Estimates, from a fitted model

Columns: ML-estimated fundamental gap [eV]; ML-estimated rigidity modulus [gigapascals]; ML-estimated linear thermal expansion coefficient [ppm/K]; ML-estimated total thermal conductivity [W m⁻¹ K⁻¹]; ML-estimated θ_D [K]
monoclinic Nd2MgMnO6 (P2_1/c, No. 14): 2.35, 85, 9.9, 2.93, 485
cubic BaLiN (Fm-3m, No. 225): 1.26, 18.9, 15.4, 2.02, 240
Na3EuCl6: 3.10, 10.5, 26.4, 1.38, 218
MgCdGe2P4: 2.05, 35.6, 5.1, 9.0, 369
Tl1.74Ag0.26TeBr6: 2.05, 7.3, 31.9, 0.340, 118
LiYbTe2: 1.41, 19.0, 19.9, 1.29, 179
Ga0.878In0.122P0.31Sb0.69: 0.88, 35.3, 6.5, 4.29, 292
Bi1.01Sb0.99Se2.73S0.27: 0.86, 16.6, 16.8, 0.55, 171
SiS3: 2.99, 9.0, 19.4, 4.04, 237
I6Na2Te: 1.60, 6.4, 36.7, 0.491, 121
Ba6Ag3.93Sn3.07S16: 2.22, 22.2, 13.7, 0.69, 230
CuBiHgSe3: 0.68, 16.2, 11.9, 0.51, 156
Cd6PS5Br: 2.10, 18.8, 11.8, 1.18, 204
Ge0.21Pb0.79Se: 0.31, 22.2, 18.4, 0.82, 169
Ca3Fe2O5H2: 2.09, 38.5, 13.0, 2.89, 413
hexagonal RbAl(SeS3)2 (P6_3mc, No. 186): 2.48, 9.0, 22.9, 0.86, 194